Estimates from a network trained on simulations for known or invented materials

Calculations on tetragonal ZnNi₂Mn in I4/mmm, tetragonal with ML-r2SCAN yield an elastic constant C13 of 145 GPa. Calculations on SrPt2GaSn2 in P-3m1 with ML-r2SCAN yield an elastic constant C13 of 48 GPa.